Surrogate-model predictions

ML-predicted HSE06 predicts that C at a site normally held by O immediately neighbouring an interstitial Cu atom in cubic Y2O3 [Ia-3] (remark: shallow levels aren't counted) has a thermodynamic charge transition level (+7/+5) from the valence band of 1.95 eV. estimated HSE06 hybrid DFT gives lutetium substituting for hafnium complexed with an interstitial vanadium atom in baddeleyite-type HfO2 (remark: shallow levels aren't counted) a (-/0) level relative to the valence band maximum of 4.25 eV. ML-estimated HSE06 gives a nearest-neighbor pair of interstitial Li and Be replacing a Si atom in 3C-SiC [F-43m] (remark: shallow levels aren't counted) a 0/-1 level relative to the VBM of 0.56 eV. estimated HSE06 predicts that the nearest-neighbour pair of P occupying one O site and a vacant O site in α-BeO (remark: shallow levels aren't counted) has a E(+4/+3) − E_VBM of 0.4 eV. estimated HSE06 gives Te on O's site next to a vacancy of O in theta-Al2O3 (remark: shallow levels aren't counted) a transition level above valence band (+4/+3) of 0.54 eV. surrogate HSE06 gives the 1NN complex of Mg on the Ge sublattice with the Mg-on-Si substitution in SiGe, ordered as zinc blende (the real alloy is random) (remark: shallow levels aren't counted) a -1/-2 level relative to the VBM of 0.53 eV. surrogate HSE06 predicts that B at a site normally held by Si paired with one O atom in place of a host N atom at nearest-neighbour distance in orthorhombic Si2N2O (remark: shallow levels aren't counted) has a thermodynamic charge transition level (0/-2) from the valence band of 6 eV. ML-HSE06 predicts that the Fe_i-Mn_i complex in diamond cubic Si [Fd-3m] (remark: shallow levels aren't counted) has a transition level for +2/+1 relative to the VBM of 0.34 eV. ML-HSE06 predicts that Ti on Ga's site next to interstitial Ga in β-Ga2O3 (remark: shallow levels aren't counted) has a E(+3/+1) − E_VBM of 3.63 eV. ML-HSE06 predicts that C replacing a B atom paired with Mg substituting for B in hexagonal BN (remark: shallow levels aren't counted) has a +1/0 ionization level above the VBM of 1.03 eV. estimated HSE06 gives a complex of an In_Hf substitution and a missing Si atom in zircon-type HfSiO4 (remark: shallow levels aren't counted) a transition level above valence band (-2/-5) of 3.43 eV. estimated HSE06 predicts that C on O's site next to Ca on Hf's site in HfZrO4 [Pc] (an ordered alloy) (remark: shallow levels aren't counted) has a transition level for -1/-2 relative to the VBM of 3.55 eV.